Estimates for ideal, clean interfaces

Compound; Method; Remark; Result
PdS₂(001) (Pbca)/C(100) (Fd-3m) interface; ML-estimated r²SCAN+rVV10; -; work of separation (WoS) 2.5 J m-2
film of Cd(0001) on SrHfO₃(001) (orthorhombic perovskite type); ML-estimated r²SCAN+rVV10; this method failed a lab check: a work of adhesion's change between two substrates; interfacial cleavage energy 0.66 J m-2
6H SiC(10-10)/AlN(10-10) (P6₃mc) interface; ML-estimated r²SCAN+rVV10; -; work of separation (WoS) 4.41 J m-2
HoRh(110) (Pm-3m)/TmAu(111) (Pm-3m) interface; ML-estimated r²SCAN+rVV10; -; work of separation (WoS) 2.46 J m-2
HfO₂(11-1) (P2₁/c)/Li₂AgSb(100) (F-43m) interface; ML-estimated r²SCAN+rVV10; -; work of separation (WoS) 0.99 J m-2
Gd₂BiO₂(001) (I4/mmm)/Pd₃Te₂(021) (Cmcm) interface; ML-estimated r²SCAN+rVV10; -; work of separation (WoS) 2.44 J m-2
Cmcm YSi(001) on Im-3m Fe(100); ML-estimated r²SCAN+rVV10; -; work of separation (WoS) 3.1 J m-2
film of Ti(0001) on MoSi₂(001) (molybdenum disilicide type); ML-estimated r²SCAN+rVV10; this method has passed no lab check, and failed one on pairs that react; interfacial cleavage energy 4.63 J m-2
film of NiAl(110) on MoN(10−11) (δ-MoN type); ML-estimated r²SCAN+rVV10; this method has passed no lab check, and failed one on pairs that react; interfacial cleavage energy 3.59 J m-2
film of W(110) on MoB(110) (α-MoB type); ML-estimated r²SCAN+rVV10; this method has passed no lab check, and failed one on pairs that react; interfacial cleavage energy 4.73 J m-2
SrMg₂Bi₂(10-11) (P-3m1)/MnF₂(101) (P4₂/mnm) interface; ML-estimated r²SCAN+rVV10; -; work of separation (WoS) 0.8 J m-2
I4/m Zr5Te4(110) on Fm-3m NaH(100); ML-estimated r²SCAN+rVV10; this method failed a lab check: work of separation; work of separation (WoS) 0.6 J m-2
NbPd₃(112) (I4/mmm)/LaRh₂(110) (Fd-3m) interface; ML-estimated r²SCAN+rVV10; -; work of separation (WoS) 3.42 J m-2
SrNb₄O₆(001) (P4/mmm)/PbTiO₃(210) (P4mm) interface; ML-estimated r²SCAN+rVV10; this method failed a lab check: work of separation; work of separation (WoS) 2.1 J m-2
PbI₂(0001) (P6₃mc) [4H polytype]/Li₂S(111) (Fm-3m) interface; ML-estimated r²SCAN+rVV10; -; work of separation (WoS) 0.2 J m-2
Zr₅Al₃C(10-10) (P6₃/mcm)/BaTiO₃(11-20) (R3m) interface; ML-estimated r²SCAN+rVV10; this method failed a lab check: work of separation; work of separation (WoS) 1.89 J m-2
film of Y(0001) on BaF₂(111) (fluorite type); ML-estimated r²SCAN+rVV10; this method failed a lab check: a work of adhesion's change between two substrates; interfacial cleavage energy 0.85 J m-2
P63/mmc Tm(0001) on Cmcm YSi(010); ML-estimated r²SCAN+rVV10; -; work of separation (WoS) 1.97 J m-2
Fm-3m Th(110) on P63mc CdSe(11-20); ML-estimated r²SCAN+rVV10; this method failed a lab check: work of separation; work of separation (WoS) 1.87 J m-2
Dy₂O₃(110) (Ia-3)/K₂Pt(110) (Fm-3m) interface; ML-estimated r²SCAN+rVV10; -; work of separation (WoS) 0.96 J m-2
P63/mmc SrCuAs(11-20) on Fm-3m SrCl2(111); ML-estimated r²SCAN+rVV10; -; work of separation (WoS) 0.43 J m-2
Hf(0001) on MgO(001) (rock salt structure); ML-estimated r²SCAN+rVV10; this method failed a lab check: a work of adhesion's change between two substrates; interfacial cleavage energy 1.18 J m-2
Co(10-10) (P6₃/mmc)/Ir₂Si(100) (Pnma) interface; ML-estimated r²SCAN+rVV10; -; work of separation (WoS) 4.03 J m-2
MnPt(001) (P4/mmm)/Cu₃NbSe₄(100) (P-43m) interface; ML-estimated r²SCAN+rVV10; this method failed a lab check: work of separation; work of separation (WoS) 1.61 J m-2